Values estimated by a neural network for real and hypothetical materials (not first-principles results):

Within ML-r2SCAN, a neutral N vacancy in TmGeN2 (space group P63/mmc) (N-rich) is found to have a defect formation energy of 1.4 eV.

V_{O}[0] in monoclinic Rb2TiW2TeO12 (space group C2/m, No. 12) (in the oxygen-rich limit) was studied in ML-HSE06, where its defect formation energy equals 2.1 eV.

Within ML-r2SCAN, V_{Mn}[0] in hexagonal Mn2Al5 (space group P6_3/mmc, No. 194) (in the manganese-rich limit) is found to have a defect formation energy of 1.1 eV.

Within ML-r²SCAN+rVV10, V_{O}[0] in cubic BaCaHfSnO6 (space group F-43m, No. 216) (in the oxygen-rich limit) is found to have a defect formation energy of 5.2 eV.

Within ML-r2SCAN, V_{Mn}[0] in trigonal TiMnIn2BiPAu2 (space group P-31m, No. 162) (in the manganese-rich limit) is found to have a defect formation energy of 0.8 eV.

V_{O}[0] in tetragonal RaRu4O6 (space group P4/mmm, No. 123) (in the oxygen-rich limit) was studied in ML-r2SCAN, where its defect formation energy equals 3.8 eV.

Within ML-r²SCAN+rVV10, V_{La}[0] in cubic La3ZnN (space group Pm-3m, No. 221) (in the lanthanum-rich limit) is found to have a defect formation energy of 1.8 eV.

V_{Ru}[0] in tetragonal Sc5Ru4Cu (space group P4/mmm, No. 123) (in the ruthenium-rich limit) was studied in ML-r2SCAN, where its defect formation energy equals 1.4 eV.

V_{O}[0] in monoclinic Ca4Sb2O9 (space group P2_1/c, No. 14) (in the oxygen-rich limit) was studied in ML-HSE06, where its defect formation energy equals 3.7 eV.

Within ML-r2SCAN, V_{Se}[0] in monoclinic Ag2InBiTe2Se2 (space group C2, No. 5) (in the selenium-rich limit) is found to have a defect formation energy of 1.7 eV.

A neutral Ag vacancy in AgHgGaTe3 (space group Cm) (Ag-rich) was studied in ML-r2SCAN, where its defect formation energy equals 0.2 eV.

Within ML-r2SCAN, V_{La}[0] in cubic La3AlN (space group Pm-3m, No. 221) (in the lanthanum-rich limit) is found to have a defect formation energy of 2.0 eV.